# Output of a DFT surrogate for possibly hypothetical materials (not first-principles results)

Formula, Symmetry, Theory, Remark, Result
AlC2Zr3, P63/mmc, ML-DFT (r2SCAN), -, bulk resistivity at room temperature 27.3 μΩ cm
anti-ThCr2Si2-type Gd2BiO2 (103) contact on B1 MgO (100), -, ML-r2SCAN+rVV10 with HSE06 band edges, this method failed a lab check; 4f levels left out, Schottky barrier to the conduction band 3.18 eV